Machine-learning estimates, not calculations

Q: What does ML-estimated HSE06 give for the nearest-neighbour configuration of one Re atom in place of a host W atom and the Co_i defect in tungstenite (WS2) in P63/mmc?
A: The binding energy (positive if they attract) (Re_W(0) + Co_i(+1) → Re_W–Co_i(+1)) is 0.03 eV.